Properties predicted by machine learning for known or invented materials.

formula & space group & system & method & remark & result \\
\hline
triclinic N14H24Cu2O22 & P-1 & - & ML-HSE06 & - & predicted energy band gap 3.51 eV \\
cubic Na4Er3CuSn4P2Au4 & I-43d & - & ML-r2SCAN & without LO-TO splitting & top zone-centre optical mode 251 cm⁻¹ \\
monoclinic CoLiP2O7 & P21 & - & ML-r2SCAN+U & without LO-TO splitting & top zone-centre optical mode 1211 cm⁻¹ \\
Al2Zr2O7 & C2/c & neutral O vacancy, O-rich & ML-HSE06 & - & defect formation energy 6.32 eV \\
a-HfO2/Co3Pt interface & - & - & ML-r2SCAN & a learned potential made the glass & work of separation W_sep without relaxation 1.90 J/m2 \\
glassy Si–Y–O (29.9 at.% Si, 4.1 at.% Y and 66 at.% O) & - & - & ML-HSE06 & a learned potential made the glass & predicted E_g including tail states 6.11 eV \\
glassy Si–Y–O–N (26.3 at.% Si, 12.9 at.% Y, 38.3 at.% O and 22.5 at.% N) & - & - & ML-r2SCAN & a learned potential made the glass & formation energy -2.47 eV/atom \\
tetragonal Ir2Ni3Mg5La5Ca10 & P4/mmm & - & ML-r2SCAN & - & plasma frequency 2.20 eV \\
monoclinic Bi2Se3O10(100)/tetragonal Ca4Sb2O(001) heterojunction & - & - & ML-r2SCAN+rVV10 with HSE06 band edges & - & barrier height for holes going from Bi2Se3O10 to Ca4Sb2O -3.82 eV \\
SrNi9Ge6As11 & Pmmm & (013) surface & ML-r2SCAN & - & ΔE_H* (r2SCAN) -0.23 eV \\
hexagonal Ta4AlC3(0001)/tetragonal SnO2(100) Schottky contact & - & - & ML-r2SCAN+rVV10 with HSE06 band edges & this method failed a lab check & electron barrier height -0.53 eV \\
monoclinic ordered CaGa1.75In0.25O4 & P21 & - & ML-HSE06 & - & predicted energy band gap 4.56 eV \\
orthorhombic Cu4Ga2Ti7P6 (001) surface & Cmce & - & ML-r2SCAN+rVV10 & - & work function φ 4.54 eV \\
NiSi2 on 6H-SiC(000-1) & - & - & ML-r2SCAN & - & interfacial energy σ 1.55 J/m2 \\
Ag4Se & Im-3m & (110) surface & ML-r2SCAN & - & ΔE_O* (r2SCAN) 1.99 eV \\
monoclinic ScZnCaNaSi4O12 & C2 & missing Zn atom (v_{Zn}) & ML-r2SCAN with HSE06 band edges & further charges may be stable & charge-state transition level (+/0) referenced to the VBM 1.05 eV \\
monoclinic Ca15Si6Se8I4 & P2/m & - & ML-r2SCAN & - & ε_elec from r2SCAN 6.65 \\
Cs2ThU3O12 & R-3m & - & ML-r2SCAN and HSE06 & - & high-frequency dielectric constant ε_∞ 3.70 \\
melt-quenched amorphous FeHfSi (atomic ratio Fe:Hf:Si = 49:19:32) & - & - & ML-r2SCAN & a learned potential made the glass & formation energy -0.25 eV/atom \\
Sn2As2Se5 & P-3m1 & - & ML-r2SCAN+rVV10 & - & electron band mass 0.206 m₀ \\
monoclinic K2Ge2Se5 & C2/c & - & ML-r2SCAN+rVV10 & - & shear modulus 8.1 GPa \\
amorphous Al97La3 oxide & - & - & ML-r2SCAN with HSE06's shift & a learned potential made the glass; this method failed a lab check & predicted Tauc band gap 6.05 eV \\
sylvanite (AuAgTe4) & - & - & ML-r2SCAN & - & predicted energy band gap 0.00 eV \\
monoclinic InYSe3 & Pm & - & ML-HSE06 & - & predicted energy band gap 1.90 eV \\
Li4Zr7HN11 & Cmcm & (131) surface & ML-r2SCAN & - & ionization potential (IP) 4.12 eV \\
tetragonal NpSrCsO4 & I4mm & - & ML-r2SCAN & - & effective mass (holes) 3.17 m₀ \\
glassy Si–Ca–Ba–P–O (22.6 at.% Si, 9.6 at.% Ca, 2.6 at.% Ba, 2.2 at.% P and 63 at.% O) & - & - & ML-r2SCAN with HSE06's shift & a learned potential made the glass; this method failed a lab check & predicted Tauc band gap 6.62 eV \\
cubic ordered Mg0.125Cd0.875Se & F-43m & missing Mg atom (v_{Mg}), at the allowed chemical potentials that minimize its formation energy & ML-r2SCAN with HSE06 band edges & further charges may be stable & defect formation energy with E_F halfway between the VBM and CBM 1.73 eV \\
Rb7Sc3In2N9 & R3 & - & ML-r2SCAN+rVV10 & - & shear modulus 17.0 GPa \\
triclinic manganese tetraphosphide & P-1 & Se-on-P substitution (Se_{P}), at the allowed chemical potentials that minimize its formation energy & ML-r2SCAN with HSE06 band edges & further charges may be stable & defect formation energy with E_F halfway between the VBM and CBM 1.19 eV \\
glassy WAgSe (atomic ratio W:Ag:Se = 41:13:46) & - & - & ML-r2SCAN+rVV10 & a learned potential made the glass & formation energy -0.11 eV/atom \\
Hf2TiAs3 & P-3m1 & - & ML-r2SCAN & - & formation energy per atom -1.07 eV/atom \\